Machine-learning estimates for materials that may not exist (not simulated directly):

With ML-r2SCAN, we obtain for MnGa3TeMo6Pd5 in R-3m, No. 166 a unscreened plasma energy of free electrons of 2.57 eV. With ML-r2SCAN, we obtain for Zr7Bi3Sb in P-3m1 a unscreened plasma energy of free electrons of 2.24 eV. Calculations on Sc2TiNbO4 in P2/m, No. 10 with ML-r2SCAN yield a unscreened plasma energy of free electrons of 3.27 eV. Calculations on La2Cu3Sn in Fmmm, No. 69 with ML-r2SCAN yield a unscreened plasma energy of free electrons of 2.80 eV.